Values estimated by a neural network for possibly hypothetical materials.

Within ML-r2SCAN, a-SiBZrOxNy (Si:B:Zr = 37:33:30, O:N = 94:6) (remark: a learned potential made the glass) is found to have a static dielectric constant of 7.9.

Within ML-r2SCAN, UPaTi4Ga4Te16 in P-1 is found to have a bulk modulus of 24.7 GPa.

Within ML-r²SCAN+rVV10 with HSE06 band edges, the PbFCl-type LaSF(001)/tetragonal GeO2(110) interface is found to have a valence offset (film less substrate) of 1.55 eV.

2L-SbPSe was studied in ML-r²SCAN+rVV10 (remark: this method failed a lab check), where its work of separation equals 0.316 J/m².

Within ML-HSE06, Al5P3Te3 in P63 is found to have an estimated band gap of 1.58 eV.

Within ML-r²SCAN+rVV10, Li4Pd2Sn in P1 is found to have a bulk modulus of 53 GPa.

Within an ML model of a learned potential, amorphous Ge21Sb5S74 is found to have a density of 2.50 g/cm³.

Y6Mg3Zr3Nb2O23 in Imm2 was studied in ML-r2SCAN, where its mean electron effective mass equals 3.0 m_e.

Within ML-r²SCAN+rVV10, Th3Pa3SbP in Cmcm is found to have a shear modulus of 44.5 GPa.

Fm-3m KCl(100) on Fm-3m LiBr(100) was studied in ML-r²SCAN+rVV10 with HSE06 band edges, where its valence offset (film less substrate) equals -1.04 eV.

Within ML-r2SCAN, Lu8Mg3In21Ag7Pt in P4/nmm is found to have a shear modulus of 32.3 GPa.

CsAl2Hf2F15 in P1 was studied in ML-r2SCAN, where its static dielectric constant equals 6.26.

NiGeAs2 in Cc was studied in ML-r²SCAN+rVV10, where its estimated band gap equals 0.00 eV.

Within ML-r2SCAN, a (111)-oriented surface of CeB6 (cerium hexaboride) in Pm-3m is found to have a surface energy of 1.58 J/m2.

K3Li6LaTa3Se13S in Cm was studied in ML-r2SCAN, where its mean electron effective mass equals 3.6 m_e.

amorphous Sn54Zn29Co17 oxide was studied in ML-r²SCAN+rVV10 (remark: a learned potential made the glass), where its Young's modulus equals 118 GPa.

Ca2MgPt4Mn3 in P-4m2 was studied in ML-r2SCAN, where its formation energy equals -0.79 eV/atom.

La2Pd4GaSi3 in P-4m2 was studied in ML-r2SCAN, where its bulk modulus equals 124 GPa.

Fe3Ge4Sb3 in Im-3m was studied in ML-r2SCAN, where its estimated band gap equals 0.00 eV.

Within ML-r²SCAN with HSE06 band edges, interstitial H in YGaO3 in Pnma (in the growth that favours it most) (remark: further charges may be stable) is found to have a formation energy with Fermi level in mid gap of 1.26 eV.

Within ML-r2SCAN, LaY14Zr in P4/mmm is found to have a shear modulus of 22.5 GPa.

Within ML-r²SCAN+rVV10, NdS2 (neodymium disulfide) in P4/nmm is found to have a plasma frequency of 5.32 eV.

As vacancy in In2Ga3AlAs6 in Pmn21 was studied in ML-HSE06 (remark: further charges may be stable), where its transition level above valence band (+1/0) equals 0.78 eV.

Within ML-r2SCAN, Sc23B3Co3 in R3m is found to have a plasma frequency of 0.94 eV.

In2GeO2N2 in Imma was studied in ML-r2SCAN, where its electronic permittivity by r2SCAN equals 5.88.

F(O) in Lu4TeSeO4 in P3m1 was studied in ML-r²SCAN with HSE06 band edges (remark: further charges may be stable), where its transition level above valence band (+1/0) equals 1.46 eV.

Within ML-r2SCAN, ZnAs in Pbca is found to have a hole mass of 0.312 m_e.

A (100)-oriented surface of Ca2GaTaO6 in I4/m (from the bulk band edges) was studied in ML-r2SCAN, where its ionization energy equals 7.25 eV.

Within ML-r2SCAN, a (001)-oriented surface of La5Ru2Sb in I4/mcm is found to have an adsorption energy of H by r2SCAN of -0.77 eV.

Within ML-r²SCAN+rVV10, a-Al0.52Si0.35Zr0.13O1.74 (remark: a learned potential made the glass) is found to have a formation energy of -3.16 eV/atom.

Within ML-r²SCAN+rVV10, MgGe3Se6 in P41212 is found to have a hole mass of 1.42 m_e.

Within ML-RPBE, the (101) surface of Pt4ZnGa2 in Ibam is found to have an adsorption energy of O by RPBE of 1.18 eV.